Machine-learning estimates, not calculations

molybdenum trioxide (100)/silicon(100) interface | ML-predicted r2SCAN+rVV10 | ideal work of separation (W_sep) 3.74 J m-2
Ag(001) on Pd-ended PdCoO2(0001) (delafossite structure) | ML-predicted r2SCAN+rVV10 (remark: this method has passed no lab check, and failed one on pairs that react) | separation work 3.16 J m-2
PdCoO2(0001)/Ru7B3(0001) interface | ML-predicted r2SCAN+rVV10 | ideal work of separation (W_sep) 4.76 J m-2
aluminum nitride (10-10)/potassium tetrafluoroaluminate (001) interface | ML-predicted r2SCAN+rVV10 | ideal work of separation (W_sep) 0.38 J m-2
platinum(100)/strontium bismuth tantalate (100) interface | ML-predicted r2SCAN+rVV10 (remark: this method failed a lab check: work of separation) | ideal work of separation (W_sep) 1.61 J m-2
I41/amd Mo2N(101) on P4/mmm TiAl(110) | ML-predicted r2SCAN+rVV10 | ideal work of separation (W_sep) 4.1 J m-2
strontium metasilicate (10-1)/SrZrN2(10-14) interface | ML-predicted r2SCAN+rVV10 | ideal work of separation (W_sep) 0.76 J m-2
tantalum dioxide (101)/FeAl6(001) interface | ML-predicted r2SCAN+rVV10 | ideal work of separation (W_sep) 1.83 J m-2
Re(0001) on HfO2(110) (polar orthorhombic hafnia structure) | ML-predicted r2SCAN+rVV10 (remark: this method failed a lab check: a work of adhesion's change between two substrates) | separation work 1.9 J m-2
chrome carbide (001)/tantalum nitride (10-11) (P-6m2) interface | ML-predicted r2SCAN+rVV10 | ideal work of separation (W_sep) 4.87 J m-2
titanium(0001) on a gallium nitride (10−10) substrate | ML-predicted r2SCAN+rVV10 (remark: this method failed its lab check) | separation work 3.37 J m-2
CuPd(110) on a C-terminated Ti3AlC(001) substrate | ML-predicted r2SCAN+rVV10 (remark: this method has passed no lab check, and failed one on pairs that react) | separation work 3.42 J m-2
BaPd(010)/SrPd5(10-10) interface | ML-predicted r2SCAN+rVV10 | ideal work of separation (W_sep) 2.15 J m-2
Co2MnSi(110)/Zr5Te4(100) interface | ML-predicted r2SCAN+rVV10 | ideal work of separation (W_sep) 1.63 J m-2
gallium(010) on a TaN-terminated ε-TaN-type tantalum nitride (11−21) substrate | ML-predicted r2SCAN+rVV10 (remark: this method has passed no lab check, and failed one on pairs that react) | separation work 2.3 J m-2
I4/m Ti5Te4(110) on Fd-3m TiW(100) [bcc (100)] | ML-predicted r2SCAN+rVV10 | ideal work of separation (W_sep) 1.9 J m-2
Pm-3m RuAl(110) on I4/mmm MoSi2(001) | ML-predicted r2SCAN+rVV10 | ideal work of separation (W_sep) 4.12 J m-2
Pnma CaTiO3(100) on Pm-3m Na3OCl(110) | ML-predicted r2SCAN+rVV10 | ideal work of separation (W_sep) 0.62 J m-2
tungsten diphosphide (010)/ZnO2H2(001) interface | ML-predicted r2SCAN+rVV10 (remark: this method failed a lab check: work of separation) | ideal work of separation (W_sep) 1.19 J m-2
indium(101)/potassium magnesium fluoride (110) interface | ML-predicted r2SCAN+rVV10 (remark: this method failed a lab check: work of separation) | ideal work of separation (W_sep) 0.34 J m-2
CoPt(001)/Sr4As2O(101) interface | ML-predicted r2SCAN+rVV10 (remark: this method failed a lab check: work of separation) | ideal work of separation (W_sep) 1.88 J m-2
trititanium aluminide (20-21)/Ta2AlC(0001) interface | ML-predicted r2SCAN+rVV10 | ideal work of separation (W_sep) 5.12 J m-2
terbium arsenate (100)/yttrium platinum antimonide (110) interface | ML-predicted r2SCAN+rVV10 | ideal work of separation (W_sep) 1.41 J m-2
Mo2GaC(0001)/thulium(0001) interface | ML-predicted r2SCAN+rVV10 | ideal work of separation (W_sep) 4 J m-2
I4/mcm Mo2B(101) on P-3m1 PtTe2(0001) | ML-predicted r2SCAN+rVV10 | ideal work of separation (W_sep) 2.15 J m-2
Pd(001) on YAlO3(010) (orthorhombic perovskite structure) | ML-predicted r2SCAN+rVV10 (remark: this method failed a lab check: a work of adhesion's change between two substrates) | separation work 2.06 J m-2
NdPt2(110)/lanthanum zirconate (110) interface | ML-predicted r2SCAN+rVV10 (remark: this method failed a lab check: work of separation) | ideal work of separation (W_sep) 1.33 J m-2
V3B2(110)/zinc monoantimonide (010) interface | ML-predicted r2SCAN+rVV10 (remark: this method failed a lab check: work of separation) | ideal work of separation (W_sep) 3.09 J m-2
I4/mmm TiH2(101) on Pm-3m Pd3Sn(111) | ML-predicted r2SCAN+rVV10 | ideal work of separation (W_sep) 2.32 J m-2
aluminum diboride (10-12)/nickel oxide (100) interface | ML-predicted r2SCAN+rVV10 (remark: this method failed a lab check: work of separation) | ideal work of separation (W_sep) 1.88 J m-2
AuSn4(110)/gold(100) interface | ML-predicted r2SCAN+rVV10 | ideal work of separation (W_sep) 1.83 J m-2
Ti3B4(001)/manganese antimonide (10-11) interface | ML-predicted r2SCAN+rVV10 | ideal work of separation (W_sep) 2.71 J m-2